Estimates from a network trained on simulations for materials that may not exist (not calculations).

| crystal | symmetry | case | functional | remark | E_vac − E_CBM [eV] |
|---|---|---|---|---|---|
| KZn(BH₄)F₂ | No. 11 | (100) surface, from the bulk band edges | ML-HSE06 | - | 0.58 |
| CsCa(NH₂)₃ | No. 14 | (100) surface, from the bulk band edges | ML-r²SCAN | - | 0.76 |
| CsLaS₂ | No. 166 | (10-14) surface, from the bulk band edges | ML-HSE06 | - | 1.82 |
| La₃SbO₇ | No. 63 | (001) surface, from the bulk band edges | ML-r²SCAN | - | 1.55 |
| Fe2(SeO4)3 | R-3 | (0001) surface, from the bulk band edges | ML-HSE06 | - | 6.10 |
| SrHo₂PdS₅ | No. 127 | (100) surface, from the bulk band edges | ML-HSE06 | 4f levels left out | 3.58 |
| TiFeOsSi | No. 216 | (111) surface, from the bulk band edges | ML-HSE06 | - | 2.50 |
| AgGaTeS | No. 9 | (010) surface, from the bulk band edges | ML-HSE06 | - | 4.16 |
| Ca4NdO(BO3)3 | Cm | (010) surface, from the bulk band edges | ML-r²SCAN | 4f levels left out | 1.00 |
| MgSb₂Te₄ | No. 12 | (201) surface, from the bulk band edges | ML-r²SCAN | - | 4.21 |
| Be₃ZnTe₄ | No. 215 | (100) surface, from the bulk band edges | ML-HSE06 | - | 2.81 |
| CdZnS₂ | No. 8 | (010) surface, from the bulk band edges | ML-r²SCAN | - | 4.28 |
| CaHfO3 | Pnma | (010) surface, from the bulk band edges | ML-HSE06 | - | 0.16 |
| KYGeSe4 | P21 | (10-1) surface, from the bulk band edges | ML-r2SCAN+rVV10 | - | 3.27 |
| Mg₂BeTe₃ | No. 36 | (110) surface, from the bulk band edges | ML-r2SCAN+rVV10 | - | 2.88 |
| Ga(SeO₃)Br | No. 62 | (101) surface, from the bulk band edges | ML-r²SCAN | - | 3.65 |